{"compound": "a-AlHfLaSiOxNy (Al:Hf:La:Si = 79:10:7:4, O:N = 83:17)", "method": "ML-r²SCAN+rVV10", "remark": "a learned potential made the glass", "tensile modulus [GPa]": 153}
{"compound": "a-Al0.45Ge0.38Si0.09B0.08O1.735", "method": "ML-r²SCAN+rVV10", "remark": "a learned potential made the glass", "tensile modulus [GPa]": 88}
{"compound": "amorphous Si86Sc14 oxynitride with 55% N", "method": "ML-r²SCAN+rVV10", "remark": "a learned potential made the glass", "tensile modulus [GPa]": 163}
{"compound": "a-Sb0.33Se0.45S0.22", "method": "ML-r²SCAN+rVV10", "remark": "a learned potential made the glass", "tensile modulus [GPa]": 19.8}
{"compound": "amorphous Pb46Bi31Te13W10 oxide", "method": "ML-r²SCAN+rVV10", "remark": "a learned potential made the glass", "tensile modulus [GPa]": 31.2}
{"compound": "Fe0.66Si0.2B0.14 metallic glass", "method": "ML-r2SCAN", "remark": "a learned potential made the glass; the modulus is about 15% above a fully relaxed glass's", "tensile modulus [GPa]": 174}
{"compound": "amorphous Si87Ca13 oxynitride with 12% N", "method": "ML-r²SCAN+rVV10", "remark": "a learned potential made the glass", "tensile modulus [GPa]": 81}
{"compound": "a-Bi0.53Zn0.47O1.265", "method": "ML-r²SCAN+rVV10", "remark": "a learned potential made the glass", "tensile modulus [GPa]": 51.8}
{"compound": "a-Ag0.27Ge0.07Te0.66", "method": "ML-r²SCAN+rVV10", "remark": "a learned potential made the glass", "tensile modulus [GPa]": 31.7}
{"compound": "a-Ta0.61Pb0.39O1.915", "method": "ML-r²SCAN+rVV10", "remark": "a learned potential made the glass", "tensile modulus [GPa]": 54}
{"compound": "amorphous Ta67Al33 oxide", "method": "ML-r²SCAN+rVV10", "remark": "a learned potential made the glass", "tensile modulus [GPa]": 98}
{"compound": "a-Sb0.35Te0.2S0.45", "method": "ML-r²SCAN+rVV10", "remark": "a learned potential made the glass", "tensile modulus [GPa]": 20.7}